{"formula": "Ca2Ge3O8", "sg": "C2/m", "xc": "ML-HSE", "estimated band gap [eV]": 5.03}
{"formula": "MgBe13Te14", "sg": "P3", "xc": "ML-r²SCAN", "bulk elastic modulus [GPa]": 57}
{"formula": "film of Os(0001) on Sr-terminated SrHfO3(101)", "xc": "ML-r2SCAN+rVV10", "remark": "this method failed a lab check", "interfacial work of separation [J/m2]": 0.96}
{"formula": "Rh3Cu3GaMn", "sg": "Cm", "case": "(021) face", "xc": "ML-r²SCAN", "work function Φ [eV]": 4.52}
{"formula": "Cs2VGeMoI10", "sg": "P2/c", "xc": "ML-r2SCAN+rVV10", "hole effective mass mp* [mₑ]": 2.57}
{"formula": "stack with a mixed oxide of niobium (50%) and germanium (50%) between amorphous SiO2 and amorphous HfO2", "xc": "ML-r²SCAN", "remark": "a learned potential made the glass; this method failed a lab check; the HfO2 is largely crystalline", "threshold-voltage change (ΔVTH) [V]": -0.146}
{"formula": "a-Se53Te23Ge12Ga12", "xc": "ML-r2SCAN+rVV10", "remark": "a learned potential made the glass", "elastic modulus (E) [GPa]": 19.9}
{"formula": "Sn3PbAs4", "sg": "Cmmm", "xc": "ML-r²SCAN", "Drude plasma energy ħΩ_p [eV]": 7.10}
{"formula": "LiAg2Cd", "sg": "Pmmn", "case": "(010) surface", "xc": "ML-r²SCAN", "work function Φ [eV]": 3.87}
{"formula": "BaMg2Au2", "sg": "I4/mmm", "xc": "ML-r²SCAN", "formation energy [eV/atom]": -0.66}
{"formula": "ULi3N3", "sg": "Pm-3m", "xc": "ML-r²SCAN", "hole effective mass mp* [mₑ]": 0.58}
{"formula": "AgLaOS(001) [P4/nmm] grown on RbErS2(0001) [R-3m]", "xc": "ML-r2SCAN+rVV10", "remark": "this method failed a lab check", "interfacial work of separation [J/m2]": 0.82}